# Surrogate-model predictions for materials that may not exist (not calculations)

ML-DFT (r2SCAN) run on Ga5As2NSe3 (space group Pmm2), T = 300 K finished: frequency below which heat is carried (50%) = 53 cm-1
ML-r2SCAN+U run on Mg2NbBO6 (space group P-3), T = 300 K finished: frequency below which heat is carried (50%) = 86 cm-1
ML-r2SCAN+U run on nickel tungsten oxide Ni2W3O8 (space group C2/c), T = 300 K finished: frequency below which heat is carried (50%) = 60 cm-1
ML-r2SCAN+U run on Ni3Se4O10Br2 (space group C2/m), at 300 K finished: frequency below which heat is carried (50%) = 40 cm-1
ML-r2SCAN+rVV10 run on GaYSe3 (space group P-31m), at 300 K finished: frequency below which heat is carried (50%) = 37 cm-1
ML-DFT (r2SCAN) run on Na2BaO4 (space group I41/amd), at 300 K finished: frequency below which heat is carried (50%) = 66 cm-1
ML-DFT (r2SCAN) run on KTcO4 (space group I41/a), at 300 K finished: frequency below which heat is carried (50%) = 42 cm-1
ML-DFT (r2SCAN) run on MoSe3 (space group R3c), at 300 K finished: frequency below which heat is carried (50%) = 52 cm-1
ML-DFT (r2SCAN) run on K2SrSi2O5(HfO3) (space group P6_322), T = 300 K finished: frequency below which heat is carried (50%) = 62 cm-1
ML-DFT (r2SCAN) run on zinc yttrium oxide Zn2Y2O5 (space group R3m), T = 300 K finished: frequency below which heat is carried (50%) = 62 cm-1
ML-r2SCAN+rVV10 run on PtSiSeS2 (space group C2/m), T = 300 K finished: frequency below which heat is carried (50%) = 62 cm-1
ML-DFT (r2SCAN) run on beryllium iridium selenide BeIr2Se4 (space group Fd-3m), T = 300 K finished: frequency below which heat is carried (50%) = 52 cm-1
ML-DFT (r2SCAN) run on Ga5As3Se2S (space group Pmm2), at 300 K finished: frequency below which heat is carried (50%) = 46 cm-1
ML-DFT (r2SCAN) run on Y3O3S (space group R-3), T = 300 K finished: frequency below which heat is carried (50%) = 68 cm-1
ML-r2SCAN+rVV10 run on Hg2As3Cl (space group C2/c), T = 300 K finished: frequency below which heat is carried (50%) = 28 cm-1
ML-r2SCAN+U run on calcium titanium bismuth oxide CaTiBiO6 (space group C2/c), T = 300 K finished: frequency below which heat is carried (50%) = 51 cm-1